## orthorhombic In₂Cd(3 1 0) surface in Cmcm
ML-r²SCAN results
energy of hydrogen adsorption with the regularized-restored SCAN (r²SCAN) functional: 0.46 eV